Task: estimate the ML-r2SCAN+rVV10 result for trigonal HfNaKCl6 (No. 163).
Answer: c-axis electron effective mass 18 m₀

Q: What does ML-r2SCAN+rVV10 give for orthorhombic Rb2O3 (No. 36)?
A: The energy offset of the second conduction band from the first is 0.1 eV.

Q: What does ML-r²SCAN give for monoclinic Al5Pt2Ca4 (No. 10)?
A: The ρλ along the most favorable axis is 13 ×10⁻¹⁶ Ω m².

Task: estimate the ML-r2SCAN+rVV10 result for melt-quenched amorphous Si-B-Hf-O (cation ratio Si:B:Hf = 63:29:8) (remark: a learned potential made the glass).
Answer: average bond length 1.61 Å

Q: What does ML-r2SCAN+rVV10 give for monoclinic SiOF2 (No. 4)?
A: The ΔE(VB1–VB2) is 0.00 eV.

Q: What does ML-HSE06 give for Pb26BeS27 (R3m)?
A: The predicted minimum vertical band gap in the presence of SOC is 0.8 eV.

Task: estimate the ML-r²SCAN result for rhombohedral K2NSe2O6 (No. 166) (calculated at 300 K).
Answer: upper cut-off frequency enclosing 90% of the integrated spectral thermal conductivity κ(ω) 201 cm^-1

Task: estimate the ML-r2SCAN+SOC result for triclinic CdH12C8SI4 (No. 2).
Answer: k-linear spin-splitting coefficient of the valence band 0.000 eV Å